Output of a DFT surrogate

ML-r2SCAN run on Mg3Re on amorphous ZrO2 (remark: a learned potential made the glass) finished: unrelaxed W_sep = 2.04 J m-2
ML-r2SCAN run on (010) Ba5Sb2Se2 surface (#62) finished: surface energy = 0.47 J m-2
ML-r2SCAN run on V5N (#65) finished: plasma frequency ω_p = 4.02 eV
ML-r2SCAN run on Si21.4Y9.5Ta4.2O59.7N5.2 glass (remark: a learned potential made the glass) finished: predicted band gap (tail states included) = 3.66 eV